Estimated by a model fitted to DFT

We ran estimated HSE06 on Ga at a site normally held by Si with a single Li interstitial as its nearest neighbour in sinoite (Si2N2O) and found that its Fermi-level-dependent binding energy at mid-gap is 1.08 eV.

When the Ta_Hf-Mn_i complex in monoclinic HfO2 is calculated with ML-predicted HSE06, the binding energy of the pair in charge state +3 is -0.34 eV.

We ran ML-estimated HSE06 on N substituting for O directly beside an extra Na atom between lattice sites in InGaZnO4 [P2/m] (an ordered alloy) and found that its energy lowering upon pairing, N_O(+5) + Na_i(+1) → N_O–Na_i(+6) is -1.57 eV.

We ran surrogate HSE06 on a single Se atom replacing F and Mn at an interstitial site on neighbouring sites in fluorite CaF2 and found that its binding energy of the -2 complex is 0.09 eV.

We ran estimated HSE06 on an extra, interstitial Na atom beside substitutional P on the Si sublattice in β-Si3N4 and found that its binding energy in the neutral charge state is 3.48 eV.

When F on O's site next to S on O's site in bixbyite In2O3 [Ia-3] is calculated with ML-estimated HSE06, the complex binding energy with E_F at the host's own trapped hole's level is -1.48 eV.

When the Ni_Be-Ni_i pair in α-BeO is calculated with ML-estimated HSE06, the reaction energy gain for Ni_Be(-2) + Ni_i(0) → Ni_Be–Ni_i(-2) is 1.17 eV.

When the Li_Zn substitutional defect and a single Sc atom replacing Zn on neighbouring sites in wurtzite ZnO is calculated with surrogate HSE06, the energy released by the reaction Li_Zn(-1) + Sc_Zn(+1) → Li_Zn–Sc_Zn(0) is 0.59 eV.

We ran ML-predicted HSE06 on In replacing an Al atom next to Ti in place of one Al atom in wurtzite AlN and found that its binding energy (Fermi level at the valence band's top) is 0.02 eV.

When a Sn_Hf substitution paired with Y in place of one Hf atom in hafnon, HfSiO4 is calculated with ML-HSE06, the binding energy (positive if they attract) (Sn_Hf(-2) + Y_Hf(-1) → Sn_Hf–Y_Hf(-3)) is -0.52 eV.

When W on the Si sublattice and one Be atom in place of a host Ge atom side by side in SiGe, ordered as zinc blende (the real alloy is random) is calculated with estimated HSE06, the binding energy, neutral complex from neutral partners is 2.65 eV.

We ran ML-HSE06 on the first-neighbour pair formed by a single Li interstitial and N at an interstitial site in bulk hexagonal BN and found that its neutral complex dissociation energy is 5.2 eV.

When a complex of Hf in place of one Zr atom and a Te atom occupying an O site in monoclinic ZrO2 is calculated with ML-estimated HSE06, the neutral-state association energy is 0.07 eV.

When a single Na atom replacing La directly beside one Ga atom in place of a host Al atom in rhombohedral LaAlO3 is calculated with ML-estimated HSE06, the binding energy with the Fermi level at the conduction band's bottom is -0.01 eV.

When interstitial manganese beside antimony substituting for titanium in tetragonal SrTiO3 is calculated with ML-HSE06, the binding energy of the +5 complex is -0.18 eV.

We ran surrogate HSE06 on a Li atom occupying a Ga site beside a Cu atom occupying a Ga site in zinc-blende GaAs and found that its fixed-charge binding energy (q = -2) is 0.13 eV.

When a complex of Cl on the O site and Ge substituting for La in hexagonal La2O3 is calculated with estimated HSE06, the binding energy of the pair in charge state +4 is 0.65 eV.

When Ca substituting for Ge immediately neighbouring one As atom in place of a host O atom in quartz-type GeO2 is calculated with ML-HSE06, the energy lowering upon pairing, As_O(+1) + Ca_Ge(0) → As_O–Ca_Ge(+1) is 4.56 eV.

When Be on Zn's site next to Sn on Zn's site in zinc-blende ZnTe is calculated with ML-HSE06, the neutral-state association energy is 0.19 eV.

We ran estimated HSE06 on the O vacancy paired with interstitial Li in α-quartz SiO2 and found that its E_B (neutral) is 1.42 eV.

We ran surrogate HSE06 on a complex of bismuth at a germanium site and a vacancy on the germanium site in germanium and found that its binding energy of the -2 complex is 1.64 eV.

When B on Zn's site next to Cl on Se's site in zinc-blende ZnSe [F-43m] is calculated with ML-HSE06, the binding energy (positive if they attract) (B_Zn(+1) + Cl_Se(+1) → B_Zn–Cl_Se(+2)) is -0.32 eV.

When Li on Ga's site next to Mn on Ga's site in β-Ga2O3 is calculated with ML-HSE06, the binding energy (positive if they attract) (between neutral defects) is 1.41 eV.

When Mn on Mg's site next to Na on Mg's site in rock-salt MgO is calculated with estimated HSE06, the complex binding energy for total charge +1 is 0.94 eV.